Output of a DFT surrogate for possibly hypothetical materials (not calculations):

Crystal; Space group; System; Functional; Remark; Result
amorphous Zr₀.₆₆Ta₀.₂La₀.₁₄O₂.₀₃; -; -; ML-DFT-r2SCAN; a learned potential made the glass; static dielectric constant 23.3
MoFeBi; F4̄3m, cubic; -; ML-DFT-r2SCAN; -; shear modulus μ 41.3 GPa
La4YMg5; P4/mmm; (001) surface; ML-RPBE; -; OH adsorption energy (RPBE) -1.95 eV
TiNbPd₄(0 1 1) surface; Pmmm, orthorhombic; -; ML-DFT-r2SCAN; -; work function Φ 4.64 eV
ThOS(001) [P4/nmm]/ZnO(101̄0) [P6₃mc] interface; -; -; ML-r²SCAN+rVV10 with HSE06 band edges; -; valence band step from ZnO to ThOS 0.75 eV
Pt8Se; I4/mmm; (118) surface; ML-RPBE; -; O adsorption energy (RPBE) 1.42 eV
MnGaGeO₅; Pnnm, orthorhombic; -; ML-HSE06, on the structure from r²SCAN+U; -; ε_inf 3.47
amorphous Ta₀.₅₅La₀.₄₅O₂.₀₅; -; -; ML-r²SCAN+rVV10; a learned potential made the glass; Young's modulus of elasticity 85 GPa
YMgAlSiO₆; Ibca, orthorhombic; -; ML-r²SCANh; -; static dielectric constant 10.5
amorphous Ge₀.₃₄As₀.₅₅S₀.₁₁; -; -; ML-r²SCAN with HSE06's shift; "a learned potential made the glass; this method failed a lab check"; estimated optical gap E_opt from Tauc extrapolation 0.61 eV
GaV₃S₈(0 1 0) surface; Cm, monoclinic; from the bulk band edges; ML-DFT-HSE06; -; ionization potential 6.29 eV
WB₂/InAlAs₂(001) Schottky junction; -; -; ML-DFT-r2SCAN; -; areal energy density of the interface 1.84 J/m²
Ag₂NbV₂S₆(0 1 2) surface; P1̄, triclinic; -; ML-r²SCAN+rVV10; -; surface energy 0.56 J/m²
SrCoWO₆; C2, monoclinic; -; ML-r²SCAN+U and HSE06; -; ε_inf 4.63
P4/nmm CaHCl(001) on P-62m CaAgAs(10-10); -; -; ML-r²SCAN+rVV10 with HSE06 band edges; -; valence band step from CaAgAs to CaHCl -4.17 eV
BaMgIn; P4/nmm, tetragonal; -; ML-DFT-r2SCAN; -; plasma energy ħω_p 3.16 eV
amorphous Al22Ge9Te69; -; -; ML-r²SCAN+rVV10; a learned potential made the glass; ΔE_form -0.16 eV per atom
Nb₂C(201) [Pnma] on Cr₅B₃(101) [I4/mcm]; -; -; ML-r²SCAN+rVV10; this method failed a lab check; work of interfacial separation 5.18 J/m²
SrScSb; I4/mmm; (001) surface; ML-r²SCAN+rVV10; -; work function Φ 1.97 eV
SnS (tin monosulfide); Cmcm, orthorhombic; tin-site palladium (PdSn); an ML model of the study of a defect (r²SCAN+rVV10, against HSE06's band edges); further charges may be stable; defect formation energy for a midgap Fermi level, minimized over the allowed atomic chemical potentials 1.08 eV
Si₀.₈₇₅Ge₀.₀₆₂₅Sn₀.₀₆₂₅/SiGe (Ge fraction 0.4375) heterojunction on Si₀.₂₅Ge₀.₇₅(001); -; -; ML-HSE06+SOC; this method failed a lab check; conduction band step from Si₀.₈₇₅Ge₀.₀₆₂₅Sn₀.₀₆₂₅ to Si₀.₅₆₂₅Ge₀.₄₃₇₅ 0.19 eV
In₃PTe₂Se(4 0 3̄) surface; Cm, monoclinic; -; ML-r²SCAN+rVV10; -; surface energy 0.55 J/m²
CaBAsO₅; P2₁/c, monoclinic; neutral oxygen-site vacancy (VO), O-rich; ML-DFT-r2SCAN; -; defect formation enthalpy ΔHf 2.23 eV
BaCu₂BSe₄(0 0 1) surface; I4̄2m, tetragonal; -; ML-DFT-r2SCAN; -; work function Φ 5.11 eV
Sr3Y3N5; P-1; -; ML-DFT-r2SCAN; -; bulk modulus B 84 GPa
K₂PdGe₅S₁₂; P4/nbm, tetragonal; -; ML-DFT-r2SCAN; -; enthalpy of formation -0.62 eV per atom
NH4LuP2O7; P21/c; (001) surface; ML-DFT-r2SCAN; -; ionization potential 7.09 eV
CdSeTe (Te fraction 0.625)/CdTe heterojunction on CdTe(110); -; -; ML-HSE06+SOC; this method failed a lab check; conduction band step from CdSe₀.₃₇₅Te₀.₆₂₅ to CdTe 0.42 eV
Ca2FeAlPO3; P4/nmm; neutral O vacancy, O-rich; ML-DFT-r2SCAN; -; defect formation enthalpy ΔHf 6.14 eV
Mg₅Zn₂SiHgPt₆(1 1 0) surface; F4̄3m, cubic; -; ML-DFT-r2SCAN; -; surface energy 1.08 J/m²
Hf₃Ti₇Tl₂O₂₁; Cmmm, orthorhombic; -; ML-DFT-r2SCAN; without LO-TO splitting; highest-frequency Γ mode without LO–TO splitting 917 cm-1
Al(001) on Ta2C(0001) (anti-CdI2 structure); -; -; ML-r²SCAN+rVV10; this method failed a lab check; work of separation (WoS) 4.24 J/m²